| compound | symmetry | method | isochoric specific heat at 298 K [J/(g K)] |
|---|---|---|---|
| MgFeTi2O6 | R3 | ML-r2SCAN+U | 0.686 |
| Y2(SeO4)3 | R-3 | ML-r2SCAN meta-GGA | 0.511 |
| rhombohedral P2TeSe6 | R3, no. 146 | ML-r2SCAN+rVV10 | 0.308 |
| monoclinic NaAcBr4 | P2/c, no. 13 | ML-r2SCAN+rVV10 | 0.262 |
| hexagonal Ba3AsN | P6_3/mmc, no. 194 | ML-r2SCAN+rVV10 | 0.235 |
| tetragonal Cu2CrTe4 | I-42m, no. 121 | ML-r2SCAN+rVV10 | 0.240 |
| triclinic Bi2PtS4(TeS3)2 | P-1, no. 2 | ML-r2SCAN+rVV10 | 0.289 |
| triclinic CoNi2GePtO6 | P-1, no. 2 | ML-r2SCAN+U | 0.382 |
| trigonal Al21In3Ga8 | P3m1, no. 156 | ML-r2SCAN meta-GGA | 0.506 |
| Tb3Si2S8Br | C2/m | ML-r2SCAN meta-GGA | 0.349 |
| orthorhombic Sr2ZrS3F2 | Pnma, no. 62 | ML-r2SCAN meta-GGA | 0.454 |
| orthorhombic Sc2TeO2 | Immm, no. 71 | ML-r2SCAN+rVV10 | 0.419 |